Estimates for ideal, clean interfaces

P-3m1 Co2AlSi2(0001)/P-3m1 MgBe2N2(0001); ML-estimated r2SCAN+rVV10 (remark: this method failed a lab check: work of separation); work of separation per unit area 0.74 J m⁻²
P-421c Pd4Se(100) on I41/amd TiO2(101); ML-estimated r2SCAN+rVV10 (remark: this method failed a lab check: work of separation); work of separation per unit area 1.04 J m⁻²
Cmcm ScGe(111) on P63/mmc Ti2InN(0001); ML-estimated r2SCAN+rVV10; work of separation per unit area 3.4 J m⁻²
P63/mmc TaS2(0001) on P63/mmc Ti3Al(10-10); ML-estimated r2SCAN+rVV10; work of separation per unit area 2.97 J m⁻²
Pnma Mg2SiO4(100)/R-3m CuRhO2(01-12); ML-estimated r2SCAN+rVV10; work of separation per unit area 1.55 J m⁻²
I4/mmm Y2BiO2(103) on P63/mmc V2GaC(0001); ML-estimated r2SCAN+rVV10; work of separation per unit area 2.61 J m⁻²
P4/mmm CoPt(100)/F-43m GaAs(111)B; ML-estimated r2SCAN+rVV10 (remark: this method failed a lab check: work of separation); work of separation per unit area 2.82 J m⁻²
P3121 IrGe4(0001)/P6/mmm AlB2(0001); ML-estimated r2SCAN+rVV10; work of separation per unit area 2.72 J m⁻²
I4/mmm TiAl3(101)/Pnnm Pd2B(010); ML-estimated r2SCAN+rVV10; work of separation per unit area 3.66 J m⁻²
P-3m1 SiTe2(01-11) on Pm-3m Ti3AlC(100); ML-estimated r2SCAN+rVV10; work of separation per unit area 2.1 J m⁻²
Fe(110)/ruthenium diboride-type RuB2(210) stack; ML-estimated r2SCAN+rVV10 (remark: this method has passed no lab check, and failed one on pairs that react); interface separation energy 3.85 J m⁻²
Fm-3m NaF(100)/I4/mmm K2MgH4(001); ML-estimated r2SCAN+rVV10; work of separation per unit area 0.3 J m⁻²
I4/mmm TiAl3(001) on I-42d ZnGeP2(100); ML-estimated r2SCAN+rVV10 (remark: this method failed a lab check: work of separation); work of separation per unit area 2.48 J m⁻²
Pm-3n Mo3Ge(100) on P4132 Ta3Al2C(100); ML-estimated r2SCAN+rVV10; work of separation per unit area 4.97 J m⁻²
C2/m Ni3Sn4(001)/P-3m1 Ag2F(10-10); ML-estimated r2SCAN+rVV10; work of separation per unit area 1.68 J m⁻²
Na(110)/FeB-type ZrSi(111) stack; ML-estimated r2SCAN+rVV10 (remark: this method has passed no lab check, and failed one on pairs that react); interface separation energy 1.09 J m⁻²